Machine-learning estimates, not calculations

The nearest-neighbour configuration of Fe at a site normally held by Al and Ti occupying one Al site in alpha-Al2O3 was studied in estimated HSE06, where its binding energy (positive if they attract) (Fe_Al(0) + Ti_Al(0) → Fe_Al–Ti_Al(0)) equals 0.62 eV.
Yttrium replacing a hafnium atom next to a nitrogen atom at an interstitial site in m-HfO2 was studied in ML-HSE06, where its binding energy of the complex formed via Y_Hf(-1) + N_i(+1) → Y_Hf–N_i(0) equals 0.56 eV.
A complex of a missing hafnium atom and an oxygen atom at an interstitial site in Hf0.5Zr0.5O2 in hafnia's polar orthorhombic form, with Hf and Zr in alternate (001) planes was studied in estimated HSE06, where its binding energy evaluated at the host's own trapped hole's level equals 2.41 eV.